Estimates for ideal, clean interfaces

surrogate r2SCAN+rVV10 gives a Mo(100)/Zr₂Si(001) stack a work per unit area to separate the interface into two free surfaces of 4.51 J m-2. surrogate r2SCAN+rVV10 gives Fm-3m Au(111) on P4132 Mo3Al2C(100) a work per unit area to separate the interface into two free surfaces of 3.01 J m-2. surrogate r2SCAN+rVV10 predicts that a Mg₃Sb₂(101̄1)/BiSe₂(101̄) stack has a work per unit area to separate the interface into two free surfaces of 0.77 J m-2. surrogate r2SCAN+rVV10 gives a PrCd(111)/Al(100) stack a work per unit area to separate the interface into two free surfaces of 1.89 J m-2.